A fitted model's guesses for materials that may not exist (not first-principles results):

With ML-r²SCAN+rVV10, we obtain for the (411) face of InZrLa2Ba2 in I4/mmm, #139 a surface energy of 0.68 J/m².